Approximate values: calculated results with some random noise added.

For a $\mathrm{Y_{Hf}}$-$\mathrm{Sc_{Hf}}$ pair in baddeleyite-type hafnium oxide, the E$_b$ for ($\mathrm{Sc_{Hf}}$-$\mathrm{Y_{Hf}}$) (q = -2) from $\mathrm{Sc_{Hf}}$ (q = -1) + $\mathrm{Y_{Hf}}$ (q = -1) (> 0 is attractive) at the approximate r2SCAN level of theory is 0.2 eV.
The approximate HSE06 result for the E$_b$ for ($\mathrm{La_{Al}}$-$\mathrm{Y_{Al}}$) (q = -1) from $\mathrm{La_{Al}}$ (q = 0) + $\mathrm{Y_{Al}}$ (q = 0) + e⁻ (> 0 is attractive) of a $\mathrm{Y_{Al}}$-$\mathrm{La_{Al}}$ pair in alpha-alumina (R$\bar{3}$c, rhombohedral) is 0.38 eV.
The table lists the approximate HSE06 E$_b$ for ($\mathrm{P_{N}}$-$\mathrm{F_{i}}$) (q = -1) from $\mathrm{P_{N}}$ (q = 0) + $\mathrm{F_{i}}$ (q = -1) (> 0 is attractive) for a $\mathrm{F_{i}}$-$\mathrm{P_{N}}$ pair in wurtzite gallium nitride (remark: F_i can rearrange into a lower defect) as about -0.13 eV.
Result for a $\mathrm{Zr_{Hf}}$-$\mathrm{Y_{Hf}}$ pair in monoclinic hafnium oxide, approximate HSE06 level, E$_b$ for Fermi energy at mid-gap (> 0 is attractive): about 0.2 eV.
When a $\mathrm{H_{i}}$-$\mathrm{C_{B}}$ pair in hexagonal boron nitride is treated with approximate HSE06, the E$_b$ for ($\mathrm{C_{B}}$-$\mathrm{H_{i}}$) (q = 0) from $\mathrm{C_{B}}$ (q = +1) + $\mathrm{H_{i}}$ (q = -1) (> 0 is attractive) is about 2.53 eV.
Approximate PBE0 E$_b$ for ($\mathrm{Ag_{Zn}}$-$\mathrm{F_{O}}$) (q = +1) from $\mathrm{Ag_{Zn}}$ (q = 0) + $\mathrm{F_{O}}$ (q = +1) (> 0 is attractive) for a $\mathrm{F_{O}}$-$\mathrm{Ag_{Zn}}$ pair in zincite (zinc oxide): 0.9 eV.
Entry for a $\mathrm{V_{C}}$-$\mathrm{Mg_{C}}$ pair in cubic carbon (Fd$\bar{3}$m, cubic) (remark: Mg_C–v_C(-4) may not be converged): approximate HSE06 E$_b$ for ($\mathrm{Mg_{C}}$-$\mathrm{V_{C}}$) (q = -4) from $\mathrm{Mg_{C}}$ (q = -2) + $\mathrm{V_{C}}$ (q = -2) (> 0 is attractive) = about 6.77 eV.
In the case of a $\mathrm{Sn_{Hf}}$-$\mathrm{Ba_{Hf}}$ pair in monoclinic hafnium oxide (P2$_1$/c, monoclinic) (remark: some electrons of Ba_Hf–Sn_Hf(-4) may be the host's own; the host may rearrange around Ba_Hf–Sn_Hf(-4)), the E$_b$ for ($\mathrm{Ba_{Hf}}$-$\mathrm{Sn_{Hf}}$) (q = -4) from $\mathrm{Ba_{Hf}}$ (q = -2) + $\mathrm{Sn_{Hf}}$ (q = -2) (> 0 is attractive) from approximate PBE0 is -0.54 eV.
The approximate HSE06 data give the E$_b$ for Fermi energy at mid-gap (> 0 is attractive) for a $\mathrm{S_{As}}$-$\mathrm{N_{As}}$ pair in zinc-blende gallium arsenide (F$\bar{4}$3m, cubic) as about 0.0 eV.
For a $\mathrm{H_{i}}$-$\mathrm{H_{i}}$ pair in zinc-blende indium phosphide, the approximate r2SCAN E$_b$ for ($\mathrm{H_{i}}$-$\mathrm{H_{i}}$) (q = +2) from $\mathrm{H_{i}}$ (q = +1) + $\mathrm{H_{i}}$ (q = +1) (> 0 is attractive) is -0.1 eV.
For a $\mathrm{Mg_{Al}}$-$\mathrm{Li_{Al}}$ pair in wurtzite aluminum nitride, the E$_b$ for ($\mathrm{Li_{Al}}$-$\mathrm{Mg_{Al}}$) (q = +1) from $\mathrm{Li_{Al}}$ (q = +1) + $\mathrm{Mg_{Al}}$ (q = 0) (> 0 is attractive) expected from approximate r2SCAN is 0.29 eV.
For a $\mathrm{Ti_{Si}}$-$\mathrm{C_{Si}}$ pair in beta-silicon nitride (P6$_3$/m, hexagonal), approximate HSE06 gives the E$_b$ for Fermi energy at mid-gap (> 0 is attractive) as 0.71 eV.
In the case of a $\mathrm{Li_{i}}$-$\mathrm{C_{O}}$ pair in β-gallium oxide (C2/m, monoclinic) (remark: C_O–Li_i(+5) may not be converged; the host may rearrange around C_O–Li_i(+5)), the E$_b$ for ($\mathrm{C_{O}}$-$\mathrm{Li_{i}}$) (q = +5) from $\mathrm{C_{O}}$ (q = +4) + $\mathrm{Li_{i}}$ (q = +1) (> 0 is attractive) from approximate PBE0 is -1.48 eV.
What does approximate HSE06 give for the E$_b$ for Fermi energy at the valence band edge (> 0 is attractive) of Ga on Ge's site next to Si on Ge's site in rutile GeO2 (P42/mnm)? about 0.3 eV.
Here the E$_b$ for Fermi energy at the valence band edge (> 0 is attractive) for a $\mathrm{Cl_{i}}$-$\mathrm{S_{Si}}$ pair in diamond cubic silicon (Fd$\bar{3}$m, cubic) is given by approximate HSE06 as 0.6 eV.
